Compound	Symmetry	Theory	Remark	Result
AuIn2 on AlP(110)	-	ML-r2SCAN	-	interface energy E$_{int}$ 1.04 J m⁻²
a-W–Al (74 at.% W and 26 at.% Al)	-	ML-r2SCAN	a learned potential made the glass	mass per unit volume 15.01 g/cm3
Mn3Au12Al	P4/mmm	ML-r2SCAN	-	Drude plasma frequency 5.52 eV
Co(0001) on AlF3(11−20) (rhombohedral trifluoride structure)	-	ML-r²SCAN+rVV10 with HSE06 band edges	-	electron Schottky barrier 2.21 eV
SrZn2MoN4	P6522	ML-r²SCANh	-	formation energy from the elements -0.53 eV per atom
FS$_2$Sc	C2/m	ML-r2SCAN	-	formation energy from the elements -2.29 eV per atom
bilayer of InSiS$_3$	-	ML-r²SCAN+rVV10	this method failed a lab check	W$_{sep}$ 0.242 J m⁻²
Ge$_2$K$_3$O$_6$Tl	P-3	ML-r²SCAN+rVV10	-	formation energy from the elements -1.84 eV per atom
NdGa3(AlO3)4	Cm	ML-r2SCAN	-	average LTC at 300 K excluding isotope scattering, from r2SCAN Boltzmann transport calculations 9.4 W/mK
CdGa$_2$S$_4$	Pnma	ML-HSE06	-	predicted electronic band gap 3.07 eV
amorphous SiO2/HfO2 with an oxide layer of 50% W and 50% Sr, at 10.9×10¹⁴ cations/cm²	-	ML-r2SCAN	a learned potential made the glass; this method failed a lab check; the HfO2 is largely crystalline	V$_{th}$ shift -0.669 V
ZrPt3 on GaSb(001)	-	ML-r²SCAN with HSE06 band edges	this method failed a lab check	electron Schottky barrier 0.42 eV